Surrogate-model predictions

estimated r2SCAN+rVV10 run on YF₃(111) (β-YF3 type) with a Ru(0001) overlayer (remark: this method failed a lab check: a work of adhesion's change between two substrates) finished: interfacial work of separation = 0.7 J/m^2
estimated r2SCAN+rVV10 run on R-3m Ti5Al2C3(0001) on Pm-3m LaB6(111) finished: interfacial work of separation = 3.8 J/m^2
estimated r2SCAN+rVV10 run on Cmcm ZrSi2(021) on P6222 NbGe2(10-11) finished: interfacial work of separation = 2.6 J/m^2
estimated r2SCAN+rVV10 run on rock-salt HoS(100) covered by marcasite-type CuSe₂(101) finished: interfacial work of separation = 1.5 J/m^2
estimated r2SCAN+rVV10 run on monoclinic LaTaO₄(100) covered by rhombohedral NdAlO₃(101̄4) finished: interfacial work of separation = 1.6 J/m^2
estimated r2SCAN+rVV10 run on Pm-3m SrMg(110) on P63/mcm Hf5Al3N(10-10) finished: interfacial work of separation = 2 J/m^2
estimated r2SCAN+rVV10 run on cubic TaN(100) covered by cubic HfRu(110) finished: interfacial work of separation = 3.6 J/m^2
estimated r2SCAN+rVV10 run on tetragonal Ta₃B₂(111) covered by trigonal Ag₂F(101̄0) finished: interfacial work of separation = 3.5 J/m^2